Estimates, from a fitted model

The material of interest, SrTeRuO₆, has an ML-estimated linear thermal expansivity of 26 ppm/°C.